A fitted model's guesses for real and hypothetical materials:

Calculations on monoclinic HfInPSe6 (#14) (T = 300 K) with ML-r2SCAN+rVV10 yield a lattice thermal conductivity κl in the absence of isotopic disorder of 0.74 W/m-K.

Calculations on triclinic MoCo4SO10 (#2) (T = 300 K) with ML-r2SCAN+U yield a lattice thermal conductivity κl in the absence of isotopic disorder of 2.44 W/m-K.

Calculations on orthorhombic TiK2O2S (#63) (T = 300 K) with ML-DFT (r2SCAN) yield a lattice thermal conductivity κl in the absence of isotopic disorder of 2.65 W/m-K.

With ML-DFT (r2SCAN), we obtain for trigonal Sr4LiB3N6 (#143) (T = 300 K) a lattice thermal conductivity κl in the absence of isotopic disorder of 2.86 W/m-K.